Estimates for ideal, clean interfaces

ML-estimated r²SCAN+rVV10 gives Re(0001) on Zr-ended CaZrO3(010) (orthorhombic perovskite structure) (remark: this method failed a lab check: a work of adhesion's change between two substrates) a W_sep of 1.6 J/m^2.